Estimated by a model fitted to DFT

estimated r2SCAN+rVV10 run on I-42d CaGeN2(110) on P42/mnm TiO2(100) finished: W_sep = 1.25 J/m^2
estimated r2SCAN+rVV10 run on tetragonal cobalt distannide (101) covered by orthorhombic TaNi₃(001) finished: W_sep = 2.91 J/m^2